Approximate values: calculated results with some random noise added.

Note on CuInS2(101)/BaO(100): valence band offset of CuInS2 with respect to BaO with approximate r²SCAN+rVV10 with HSE06 band edges is about -0.29 eV.
As for migration of the chromium interstitial in orthorhombic disilicon dinitride oxide (q=+1, unpaired electrons: 5), the migration barrier E_m in the [0 0 1] direction with approximate DFT (r2SCAN) comes out at about 0.05 eV.
The short answer is that the approximate DFT (r2SCAN) E_form(vacancy) for Cu migration by the vacancy mechanism in Au (Fm-3m, fcc, on Au's site, paired with a vacancy of Au) is about 0.47 eV.
Result for AgTcO4(001)/Cu2ZnGeS4(001), approximate r²SCAN+rVV10 with HSE06 band edges level, valence band offset of AgTcO4 with respect to Cu2ZnGeS4: about -1.1 eV.
Entry for the N_O–Si_Al center in theta-aluminum oxide: approximate DFT (r2SCAN) lowest total energy found for defects 4.39 Å apart minus that of the nearest pair in the 0 charge state = about 0.63 eV.
The band offset shift (GaAs − Ge) that approximate hybrid DFT (HSE06) assigns to Se substituting for Ge at the interface between GaAs and the Ge(110) substrate (2D concentration of 1.46×10¹⁴ atoms per cm²) is about 0.41 eV.
The approximate DFT (r2SCAN) highest transition-state energy among solute hops for F migration by the vacancy mechanism in BeO (P63mc, wurtzite, on O's site, paired with a vacancy of O, charge +1) (remark: At the highest saddle the closed shell isn't the lowest electronic state) is about 4.24 eV.
For the segregation energy from bulk Ge for the Si0.5Ge0.5/Ge(001) heterojunction with Cu incorporated interstitially at the interface (2D concentration of 1.55×10¹⁴ atoms per cm²) (remark: another sort of site lies lower; the alloy is an ordered stand-in), the approximate DFT (r2SCAN) value is about -0.4 eV.
Modelling the Cl_S–V_W center in tungstenite (tungsten disulfide) (P6_3/mmc) with approximate hybrid DFT (HSE06), one finds that the binding energy E_b for neutral pair from neutral constituents (isolated defects minus complex) is about 2.79 eV.
System: Mo(110) on Na2O(111) (antifluorite structure) (remark: this method failed a lab check: a work of adhesion's change between two substrates); functional: approximate r²SCAN+rVV10; W_sep: 0.58 J/m2.
The entry for the Mg_Ti–Nb_Ti center in anatase titanium dioxide (I4_1/amd) records the approximate hybrid DFT (HSE06) binding energy E_b for neutral pair from neutral constituents (isolated defects minus complex) as 2.5 eV.
Our approximate DFT (r2SCAN) estimate of the metastable (-1/-2) level relative to the valence band maximum for the Sr_Hf–Ti_Hf center in ferroelectric orthorhombic hafnia is 0.7 eV.
At the approximate hybrid DFT (HSE06) level, the binding energy E_b for p-type limit, E_F = E_v (isolated defects minus complex) for Zn on Si's site next to interstitial C in diamond cubic Si (Fd-3m) (remark: Zn_Si–C_i(+1) can rearrange into a lower defect; Zn_Si–C_i(+1) has rearranged away from the named sites; the host may rearrange around Zn_Si–C_i(+1); Zn_Si–C_i can rearrange into a lower defect) is 1.79 eV.
For migration of the hydrogen interstitial in monoclinic hafnia (q=+1), the approximate DFT (r2SCAN) 2D migration barrier in the (1 0 0) plane is about 0.7 eV.
Checked the approximate DFT (r2SCAN) interfacial segregation energy relative to bulk Si0.75Ge0.25 for Si0.75Ge0.25 on (001) Si with Be substitution for either Ge or Si at the interface (2D concentration of 0.84×10¹⁴ atoms per cm²) (remark: the alloy is an ordered stand-in) and got -0.01 eV.
We consider C on N's site next to S on N's site in wurtzite GaN (P63mc), for which the approximate DFT (r2SCAN) binding energy E_b for C_N^0 + S_N^+1 ⇌ (C_N–S_N)^+1 (isolated defects minus complex) is 0.4 eV.
For the La_Hf–Si_Hf center in baddeleyite-type hafnia, approximate hybrid DFT (HSE06) gives the binding energy E_b for neutral pair from neutral constituents (isolated defects minus complex) as 0.8 eV.
The approximate DFT (r2SCAN) functional places the segregation energy from bulk Si for O as an interstitial at the interface of Si on Si0.75Ge0.25(001) (1.66×10¹⁴ per cm²) (remark: the alloy is an ordered stand-in; a nearly equal site gives another shift) at about -0.04 eV.
